# Estimates from a network trained on simulations for materials that may not exist (not first-principles results)

At the ML-DFT-r2SCAN level, NaNb3Cu6P4O24 [C2/c] shows a net spin moment of 0.001 μ_B/atom. According to ML-DFT-r2SCAN, Ag2GaLuO4 [C2/c] has a net spin moment of 0.000 μ_B/atom.